Estimates, from a fitted model

ML-estimated enthalpy of formation from the elements [eV/atom]
CrFeO4, -1.7
BiS₀.₈₅Se₀.₁₅I, -0.39
GaBr (gallium(I) bromide), -0.72
H₄CBrO₄, -0.9
CrSbW₂O₈, -2.1
Ge4Sb2O7, -1.5
Nb₂ZnFe, -0.12
cubic Pd₀.₉₄Ta₀.₀₆ [Fm3̄m, #225], -0.12
TmAsH₂O₅, -2.1
K₂S₃O₁₀, -1.8
Cd₃Al₄, 0.05
YbNi, -0.34
ClORh, -0.9
VBr₅ (vanadium(V) bromide), -0.72
tetragonal OsB₃ [P4₂/mnm, #136], -0.26
LiZn4H18SeFO16, -1.3
ZnHN, -0.26
AgS₂, -0.09
orthorhombic LaBiO₃ [Pnma, #62], -2.5
Pt2Sc, -1.0
Fe₂(SeO₄)₃(H₂O)₉, -1.0
GdAs₂, -1.1
CoB4, -0.18
rhombohedral NaNdSe₂ [R3̄m, #166], -1.9
Li₄Zn₃Fe₂Mo₂O₁₄, -2.0
Li₃CoF₆, -2.8
rhombohedral LuI₃O₉ [R3̄, #148], -1.0
SmGa₄Al₈, -0.21
K6Al2CrAs2P4, -0.64
YCaO₃, -3.4
MnRh₃, -0.20
WNCl3, -0.78